Surrogate-model predictions

At the ML-predicted HSE level, a substitutional F impurity at the O site next to Cr at an interstitial site in alpha-quartz silicon(IV) oxide shows a pair binding energy (F_O^0 + Cr_i^0 ⇌ (F_O–Cr_i)^0, positive means attraction) of 2.1 eV.
At the estimated HSE level, a substitutional C impurity at the N site next to a substitutional Zr impurity at the Ga site in wurtzite gallium mononitride shows a pair binding energy (C_N^0 + Zr_Ga^+1 ⇌ (C_N–Zr_Ga)^+1, positive means attraction) of 0.04 eV.
According to ML-predicted HSE, H at an interstitial site next to Na at an interstitial site in monoclinic zirconium(IV) oxide has a pair binding energy (Fermi level at the host's own trapped hole's level, positive means attraction) of -0.04 eV.
At the ML-HSE level, a substitutional As impurity at the Si site next to a N vacancy in sinoite (disilicon dinitride oxide) shows a pair binding energy (neutral defects, positive means attraction) of 4.07 eV.
At the ML-HSE level, a substitutional Se impurity at the As site next to Be at an interstitial site in CuAu-type InGaAs2 (alloy in an ordered configuration) shows a pair binding energy (neutral defects, positive means attraction) of -0.22 eV.
At the ML-HSE level, a substitutional Mg impurity at the Ge site next to N at an interstitial site in argutite (germanium(IV) oxide) shows a pair binding energy (neutral defects, positive means attraction) of 3.49 eV.
According to estimated HSE, a substitutional S impurity at the O site next to a substitutional W impurity at the In site in c-diindium trioxide has a pair binding energy (Fermi level at the host's own trapped hole's level, positive means attraction) of -4.16 eV.
According to ML-predicted HSE, an In vacancy next to an In vacancy in monoclinic indium gallium zinc oxide (P2/m, no. 10) (alloy in an ordered configuration) has a pair binding energy (V_In^-2 + V_In^-2 ⇌ (V_In–V_In)^-4, positive means attraction) of -0.25 eV.
According to ML-estimated HSE, a substitutional Lu impurity at the Si site next to a Si antisite on the N site in β-trisilicon tetranitride (P63/m, no. 176) has a pair binding energy (neutral defects, positive means attraction) of 3.59 eV.
According to estimated HSE, Be on Mg's site next to interstitial O in MgO (Fm-3m) has a pair binding energy (Be_Mg^0 + O_i^-2 ⇌ (Be_Mg–O_i)^-2, positive means attraction) of 1.23 eV.
According to ML-HSE, a substitutional S impurity at the Ge site next to a substitutional Sr impurity at the Si site in zinc-blende SiGe (alloy in an ordered configuration) has a pair binding energy (Fermi energy at mid-gap, positive means attraction) of 2.34 eV.
According to estimated HSE, a substitutional C impurity at the Se site next to a substitutional Ge impurity at the Zn site in zinc-blende ZnSe (F-43m, no. 216) has a pair binding energy (C_Se^-1 + Ge_Zn^+2 ⇌ (C_Se–Ge_Zn)^+1, positive means attraction) of 1.52 eV.